Formula  Space group  Theory  Mean linear thermal expansion at 300 K by r2SCAN [10⁻⁶/K]
intermetallic Cr3Co5  Amm2  ML-r2SCAN, quasi-harmonic to first order  12.3
lanthanum nickel antimonide (La6Ni6Sb17)  I-43m  ML-r2SCAN, quasi-harmonic to first order  11.9